formula & functional & remark & work of separation [J/m²] \\
\hline
orthorhombic SrCaSi(100)/tetragonal PdS(001) junction & ML-r2SCAN+rVV10 & this method failed a lab check & 2.22 \\
tetragonal SrGa$_{4}$(112)/orthorhombic TiSi(110) junction & ML-r2SCAN+rVV10 & this method failed a lab check & 1.83 \\